ML-r2SCAN meta-GGA gives a neutral nitrogen-site vacancy (V_N) in Y12Si21Ag3N43 (space group Cmm2) (N-rich chemical potentials) an energy of formation of 0.39 eV. ML-GGA-PBEsol gives a neutral Ca vacancy in CaRh2Mn3 (space group P6/mmm) (Ca-rich) an energy of formation of 3.27 eV. ML-r²SCAN+D4 predicts that a neutral tellurium-site vacancy (V_Te) in Ru3BaTe3 (space group R-3m) (Te-rich chemical potentials) has an energy of formation of 2.98 eV. ML-r²SCAN+rVV10 gives a neutral tellurium-site vacancy (V_Te) in sulphotsumoite (Bi3Te2S) (Te-rich chemical potentials) an energy of formation of 1.70 eV. ML-r2SCAN meta-GGA gives a neutral nitrogen-site vacancy (V_N) in Sc3N2 (space group Immm) (N-rich chemical potentials) an energy of formation of 4.84 eV. ML-r2SCAN meta-GGA predicts that a neutral oxygen-site vacancy (V_O) in NiAg2Ba2O2S2 (space group I4/mmm) (O-rich chemical potentials) has an energy of formation of 3.33 eV. ML-HSE06+D3 predicts that a neutral sulfur-site vacancy (V_S) in HfCaGe2S6 (space group R3) (S-rich chemical potentials) has an energy of formation of 2.08 eV. ML-r2SCAN meta-GGA predicts that a neutral niobium-site vacancy (V_Nb) in Al2TcMo2Nb3 (space group C2) (Nb-rich chemical potentials) has an energy of formation of 3.23 eV. ML-r2SCAN meta-GGA predicts that a neutral selenium-site vacancy (V_Se) in Mg2Pt5Se7 (space group C2) (Se-rich chemical potentials) has an energy of formation of 2.85 eV. ML-r2SCAN meta-GGA gives a neutral lanthanum-site vacancy (V_La) in IrLa3P (space group Pnma) (La-rich chemical potentials) an energy of formation of 2.33 eV. ML-r2SCAN meta-GGA predicts that a neutral mercury-site vacancy (V_Hg) in Hg4Cs (space group I4/mmm) (Hg-rich chemical potentials) has an energy of formation of 0.42 eV. ML-r2SCAN meta-GGA predicts that a neutral Fe vacancy in FeP3Ga2 (space group Pbcn) (Fe-rich) has an energy of formation of 2.35 eV.